Machine-learning estimates, not calculations

| crystal | functional | remark | work of separation [J/m²] |
|---|---|---|---|
| cubic V₃Sb (111)/hexagonal YSi₂ (11-20) interface | estimated r²SCAN+rVV10 | - | 3.3 |
| cubic Ti₂C (100)/tetragonal SrS₂ (001) interface | estimated r²SCAN+rVV10 | this method failed a lab check: work of separation | 3.38 |
| tetragonal FePt (001)/tetragonal KAgO (110) interface | estimated r²SCAN+rVV10 | this method failed a lab check: work of separation | 1.51 |
| cubic LaZn (110)/tetragonal Ti₂N (210) interface | estimated r²SCAN+rVV10 | - | 2.39 |
| cubic ScRh₃ (110)/hexagonal WC (10-10) interface | estimated r²SCAN+rVV10 | - | 4.73 |
| cubic Cu (111)/cubic PmPo (100) interface | estimated r²SCAN+rVV10 | - | 1.85 |
| R-3m HgIn(01-12) on P42/nmc ZrO2(101) | estimated r²SCAN+rVV10 | this method failed a lab check: work of separation | 0.5 |
| Pm-3m YB6(110) on F-43m BeS(110) | estimated r²SCAN+rVV10 | this method failed a lab check: work of separation | 0.8 |
| rhombohedral NaN₃ (01-12)/hexagonal Mg₃BN₃ (10-12) interface | estimated r²SCAN+rVV10 | - | 0.68 |
| Fd-3m YNi2(100) on I-42m Zr3GeO8(001) | estimated r²SCAN+rVV10 | this method failed a lab check: work of separation | 2.67 |
| Pm-3m ScAl3(110) on I4/mmm In(101) | estimated r²SCAN+rVV10 | - | 1.75 |
| cubic Li (100)/cubic Mg₂Sn (111) interface | estimated r²SCAN+rVV10 | this method failed a lab check: work of separation | 1.07 |
| hexagonal Ti₃Al (0001)/cubic Sr₃SnO (110) interface | estimated r²SCAN+rVV10 | - | 1.28 |
| Au (001) deposited on HfC (110) (rock salt structure) | estimated r²SCAN+rVV10 | this method has passed no lab check, and failed one on pairs that react | 3.14 |
| hexagonal Mg (0001)/hexagonal SrAs (10-10) interface | estimated r²SCAN+rVV10 | this method failed a lab check: work of separation | 1.08 |
| hexagonal ThIr₅ (11-21)/trigonal BeF₂ (10-10) interface | estimated r²SCAN+rVV10 | this method failed a lab check: work of separation | 1.09 |
| cubic Pd (110)/cubic ZnSe (110) interface | estimated r²SCAN+rVV10 | this method failed a lab check: work of separation | 1.98 |
| tetragonal YSi₂ (101)/cubic PrMg (110) interface | estimated r²SCAN+rVV10 | - | 2.19 |
| Im-3m Ir3Ge7(100) on Fm-3m Pt(100) | estimated r²SCAN+rVV10 | - | 4.01 |
| cubic Li (100)/tetragonal Y₂BiO₂ (103) interface | estimated r²SCAN+rVV10 | - | 1.16 |
| P21/m HfSe3(10-1) on F-43m CdTe(110) | estimated r²SCAN+rVV10 | - | 0.23 |
| cubic SrO (100)/tetragonal NdSF (001) interface | estimated r²SCAN+rVV10 | - | 0.51 |
| I4/mmm SnF4(001) on R-3 CaSnO3(01-12) | estimated r²SCAN+rVV10 | - | 0.56 |
| trigonal PtSe₂ (0001)/orthorhombic Cd₂GeAs₄ (100) interface | estimated r²SCAN+rVV10 | this method failed a lab check: work of separation | 0.49 |
| Fm-3m Cu(100) on R-3m BaNiF6(10-10) | estimated r²SCAN+rVV10 | this method failed a lab check: work of separation | 1.4 |
| hexagonal TaSi₂ (10-10)/hexagonal Mg (0001) interface | estimated r²SCAN+rVV10 | - | 1.97 |
| cubic Cu₃TaTe₄ (110)/rhombohedral AlF₃ (01-12) interface | estimated r²SCAN+rVV10 | - | 0.36 |
| cubic ErMg (110)/rhombohedral NaScO₂ (10-11) interface | estimated r²SCAN+rVV10 | this method failed a lab check: work of separation | 1.29 |
| P6222 TaGe2(10-10) on P63/mmc Hf(0001) | estimated r²SCAN+rVV10 | - | 3.86 |
| cubic ScRh₃ (110)/trigonal Ta₂C (01-11) interface | estimated r²SCAN+rVV10 | - | 4.9 |
| hexagonal Ti₂AlC (0001)/orthorhombic VB (010) interface | estimated r²SCAN+rVV10 | - | 5.37 |
| cubic TiN (100)/cubic YZn (100) interface | estimated r²SCAN+rVV10 | - | 1.94 |